# A fitted model's guesses for known or invented materials

ML-r²SCAN run on amorphous B20Fe74Zr6 (remark: a learned potential made the glass; the modulus is about 15% above a fully relaxed glass's) finished: E-modulus = 164 GPa
ML-r2SCAN+rVV10 run on amorphous S60Sb32Te8 (remark: a learned potential made the glass) finished: E-modulus = 19.5 GPa
ML-r2SCAN+rVV10 run on amorphous B51Sn49 oxide (remark: a learned potential made the glass) finished: E-modulus = 83 GPa
ML-r2SCAN+rVV10 run on amorphous La0.36Si0.34Hf0.3OxNy (N/(N+O) = 0.13) (remark: a learned potential made the glass) finished: E-modulus = 97 GPa
ML-r2SCAN+rVV10 run on amorphous Ta2O5-HfO2-SrO-Lu2O3 (26.6 mol% HfO2, 17.2 mol% SrO and 3.1 mol% Lu2O3, balance Ta2O5) (remark: a learned potential made the glass) finished: E-modulus = 94 GPa
ML-r2SCAN+rVV10 run on amorphous Sb70Te12Se18 (remark: a learned potential made the glass) finished: E-modulus = 27.0 GPa
ML-r²SCAN run on amorphous B10Fe64Si26 (remark: a learned potential made the glass; the modulus is about 15% above a fully relaxed glass's) finished: E-modulus = 172 GPa
ML-r2SCAN+rVV10 run on amorphous Al0.85La0.15OxNy (N/(N+O) = 0.5) (remark: a learned potential made the glass) finished: E-modulus = 161 GPa
ML-r2SCAN+rVV10 run on amorphous ZnO-In2O3-SiO2 (29 mol% In2O3 and 14.2 mol% SiO2, balance ZnO) (remark: a learned potential made the glass) finished: E-modulus = 98 GPa
ML-r2SCAN+rVV10 run on amorphous P2O5-SiO2-SnO2 (27.7 mol% SiO2 and 18.5 mol% SnO2, balance P2O5) (remark: a learned potential made the glass) finished: E-modulus = 58 GPa
ML-r2SCAN+rVV10 run on amorphous B0.65In0.35O1.5 (remark: a learned potential made the glass) finished: E-modulus = 73 GPa
ML-r2SCAN+rVV10 run on amorphous Al30Ge21S49 (remark: a learned potential made the glass) finished: E-modulus = 55 GPa
ML-r2SCAN+rVV10 run on amorphous Al2O3-BaO-MgO-B2O3 (28.9 mol% Al2O3, 16.1 mol% MgO and 5.4 mol% B2O3, balance BaO) (remark: a learned potential made the glass) finished: E-modulus = 63 GPa
ML-r2SCAN+rVV10 run on amorphous Si69C12H19 at 2.322 g/cm³ (remark: a learned potential made the glass) finished: E-modulus = 116 GPa
ML-r2SCAN+rVV10 run on amorphous Y81H19 at 2.144 g/cm³ (remark: a learned potential made the glass) finished: E-modulus = 46.6 GPa
ML-r2SCAN+rVV10 run on amorphous Ag60Ba28Se12 (remark: a learned potential made the glass) finished: E-modulus = 35.2 GPa
ML-r2SCAN+rVV10 run on amorphous Si36Zr56B8 at 2.603 g/cm³ (remark: a learned potential made the glass) finished: E-modulus = 148 GPa
ML-r2SCAN+rVV10 run on amorphous TiO2-Ta2O5-HfO2 (27.4 mol% Ta2O5 and 16.6 mol% HfO2, balance TiO2) (remark: a learned potential made the glass) finished: E-modulus = 107 GPa
ML-r2SCAN+rVV10 run on amorphous Se82Te8Zn10 (remark: a learned potential made the glass) finished: E-modulus = 15.5 GPa
ML-r2SCAN+rVV10 run on amorphous Bi2O3/SiO2-doped TeO2 (14.3 mol% Bi2O3 and 8 mol% SiO2) (remark: a learned potential made the glass) finished: E-modulus = 43.5 GPa
ML-r2SCAN+rVV10 run on amorphous Si0.58Al0.33B0.09OxNy (N/(N+O) = 0.5) (remark: a learned potential made the glass) finished: E-modulus = 167 GPa
ML-r2SCAN+rVV10 run on amorphous As43In22Se35 (remark: a learned potential made the glass) finished: E-modulus = 30.4 GPa
ML-r2SCAN+rVV10 run on amorphous Si0.81Hf0.19O2 (remark: a learned potential made the glass) finished: E-modulus = 69 GPa
ML-r2SCAN+rVV10 run on amorphous Ge11Te84Se5 (remark: a learned potential made the glass) finished: E-modulus = 18.8 GPa
ML-r2SCAN+rVV10 run on amorphous Ta2O5-Al2O3-HfO2 (42.7 mol% Al2O3 and 5.8 mol% HfO2, balance Ta2O5) (remark: a learned potential made the glass) finished: E-modulus = 108 GPa
ML-r2SCAN+rVV10 run on amorphous P52Si48 oxynitride with 13% N (remark: a learned potential made the glass) finished: E-modulus = 70 GPa
ML-r²SCAN run on amorphous B80P11Ta9 (remark: a learned potential made the glass; the modulus is about 15% above a fully relaxed glass's) finished: E-modulus = 222 GPa
ML-r2SCAN+rVV10 run on amorphous Al31B13Ga9Te47 (remark: a learned potential made the glass) finished: E-modulus = 41.5 GPa
ML-r2SCAN+rVV10 run on amorphous As22Ba73Ge5 (remark: a learned potential made the glass) finished: E-modulus = 20.1 GPa
ML-r2SCAN+rVV10 run on amorphous Zn74Fe14Mg12 oxide (remark: a learned potential made the glass) finished: E-modulus = 93 GPa
ML-r2SCAN+rVV10 run on amorphous As23S10Se67 (remark: a learned potential made the glass) finished: E-modulus = 12.9 GPa
ML-r2SCAN+rVV10 run on amorphous Ta2O5-HfO2 (43.9 mol% Ta2O5, balance HfO2) (remark: a learned potential made the glass) finished: E-modulus = 109 GPa